{"formula": "monoclinic Ga7Ru3O15", "sg": "Cc", "xc": "ML-r²SCAN+U", "electron effective mass [m0]": 14.4}
{"formula": "amorphous Al56Si30B14 oxide", "xc": "ML-r²SCAN+rVV10", "remark": "a learned potential made the glass", "ΔE_form [eV atom⁻¹]": -3.01}
{"formula": "Nb2O5", "sg": "C2/m", "case": "at 300 K", "xc": "ML-r2SCAN", "isotopically pure κph [W/m·K]": 9.2}
{"formula": "YC2 in contact with SiGe(110)", "xc": "ML-r2SCAN", "interface energy per unit area [J m⁻²]": 0.11}
{"formula": "C14H8O4", "sg": "P-1", "xc": "ML-r²SCAN+rVV10", "electron effective mass [m0]": 4.2}
{"formula": "tetragonal Sc2TiZn", "sg": "P4/mmm", "xc": "ML-r2SCAN", "G-modulus [GPa]": 44.4}
{"formula": "YNbO4", "sg": "P-1", "case": "Nb vacancy", "xc": "ML-HSE06", "remark": "further charges may be stable", "(1−/0) acceptor level above the valence band [eV]": 2.02}
{"formula": "rhombohedral HfZrCo6", "sg": "R32", "case": "V_Zr^{×} defect, under zirconium-rich conditions", "xc": "ML-r2SCAN", "E_f [eV]": 2.77}
{"formula": "ScGa3O3", "sg": "P21/m", "case": "(101) surface", "xc": "ML-r2SCAN", "vacuum work function [eV]": 4.23}
{"formula": "Zr3SiO8", "sg": "I-42m", "xc": "ML-HSE06", "electronic dielectric constant": 4.33}
{"formula": "MgCN2(11-20) [R-3m] deposited on Ba2ZrO4(001) [I4/mmm]", "xc": "ML-r²SCAN+rVV10", "remark": "this method failed a lab check", "ideal work of separation (W_sep) [J m⁻²]": 0.80}
{"formula": "Al alloyed with Pd (T = 400 K)", "xc": "ML-r2SCAN", "segregation free energy at grain boundaries (ΔF_seg) [eV]": -0.40}